Machine-learning estimates for real and hypothetical materials

We ran ML-r2SCAN+U on MnZrGeO6 in P42nm and found that its universal elastic anisotropy index is 1.45.
When Sr2Pd6Ge in No. 206 is calculated with ML-DFT-r2SCAN, the Pugh ratio (K/G) is 3.55.
We ran ML-DFT-r2SCAN on BaCaAu2 in No. 123 and found that its Im ε_inter at ħω = 0.5 eV is 34.2.
When a-SiN1.564 (mass density 2.971 g cm⁻³) is calculated with ML-r2SCAN with HSE06's shift (remark: a learned potential made the glass; this method failed a lab check), the refractive index at 633 nm is 2.072.
When CuMgV2O6 in No. 5 is calculated with ML-r2SCAN+U and HSE06, the hydrostatic d coefficient magnitude is 3.44 pC/N.
When Zr2NiP2 in P-421m is calculated with ML-DFT-r2SCAN, the hyperbolic bandwidth is 0.000 eV.
When Na4Al3Ge3O12(BH4) in No. 218 (at 300 K) is calculated with ML-DFT-r2SCAN, the anharmonic phonon linewidth as a percentage of phonon frequency (weighted by heat capacity) is 2.84.
We ran ML-r2SCAN with HSE06 band edges on a substitutional vanadium impurity at the Zn site in CaZnSb in No. 194 (remark: further charges may be stable) and found that its (0/-) CTL below the CBM is 0.15 eV.